Neither calculated nor measured, every value below is a machine-learned model's estimate of what the named method would find. Some random noise has been added.

Turning to B on a host lattice site at the CrGe/Si(111) interface (remark: an idealized interface), the ML-predicted r2SCAN bulk-to-interface transfer energy (dopant energy at the best interface site minus that in the semiconductor) amounts to 0.00 eV.
Note on the Nb(110)/Ta2C(0001) (anti-CdI2 structure) interface after the addition of 8.4 atoms/nm² of Cl (remark: this method has passed no lab check, and failed one on pairs that react): relaxed film-substrate work of separation with ML-predicted r2SCAN+rVV10 is 0.78 J/m2.
Question: For the Sc(0001)/VB(111) (CrB structure) interface with 5.7 atoms of S per square nanometre (remark: not checked against measurements), what is the relaxed adhesion energy (work per area to split the interface, minimized over which surface keeps the impurity) in ML-predicted r2SCAN? Answer: 2.1 J/m2.
In the ML-predicted r2SCAN+rVV10 description of the interface between Rh(001) and TiO2(110) (rutile structure) containing S at a coverage of 0.27 ML (remark: this method failed a lab check: a work of adhesion's change between two substrates), the relaxed work of separation (impurity left on the energetically preferred surface) is 0.4 J/m².
